Estimated by a model fitted to DFT

* cubic Ca$_3$PN (110) deposited on cubic GaN (100): ML-predicted r²SCAN+rVV10 interfacial work of separation 2.8 J/m2
* R-3m PdCoO2(01-12) on R-3m Tl2O(0001): ML-predicted r²SCAN+rVV10 (remark: this method failed a lab check: work of separation) interfacial work of separation 0.77 J/m2
* cubic YPd$_3$ (111) deposited on trigonal Sc$_2$C (0001): ML-predicted r²SCAN+rVV10 interfacial work of separation 3.12 J/m2
* Pm-3m YZn(100) on Pm-3m ScRh3(110): ML-predicted r²SCAN+rVV10 interfacial work of separation 4.24 J/m2
* Cu₃TaSe₄ (110) on Rb₂PtCl₆ (110): ML-predicted r²SCAN+rVV10 interfacial work of separation 0.35 J/m2
* orthorhombic Cu$_2$GeTe$_3$ (101) deposited on hexagonal ZrTe (10$\bar{1}$0): ML-predicted r²SCAN+rVV10 interfacial work of separation 0.46 J/m2
* cubic ScNi$_2$ (110) deposited on cubic Co (110): ML-predicted r²SCAN+rVV10 interfacial work of separation 4.97 J/m2
* trigonal Zr$_5$Te$_6$ (10$\bar{1}$0) deposited on cubic LaPb$_3$ (111): ML-predicted r²SCAN+rVV10 interfacial work of separation 0.97 J/m2